Estimates, from a fitted model

Table. ML-estimated band gap E_g [eV].
Pd2CdI6 = 1.82
hexagonal GaSe0.3Te0.7 (P-6m2) = 1.52
Mo3MnFeN8 = 0.87
Co3VS3.9Se0.1 = 0.27
BaO6 = 1.82
Hg0.9Mn0.1O = 2.01
BaLi1.96Se11.04 = 1.66
RbCe2Cu0.9Ag0.1O4 = 2.46
BCrFeO4 = 2.80
BiCsTe2 = 0.54
TiGaAg2S4 = 1.87
Gd4TiSe4S4 = 0.55
K2SbTe2IO12 = 3.34
Ca2CsBBr2O3 = 6.41
Tl6BaTe2O10 = 2.51
Li0.54Zn0.46Ge1.5Ga0.5N3 = 3.41
Sn0.49Ca0.51Se = 1.06
monoclinic CsCr5S7.76Se0.24 (C2/m) = 1.13
NaAs(PO3)2 = 4.47
Zn2Ca15Ge2N14 = 1.95
Ag3AsO3 = 2.48
Li2Si3SnO9 = 6.19
Ho2Sn0.06Si0.94Se5 = 1.68
V6Si2Ni3O22 = 2.12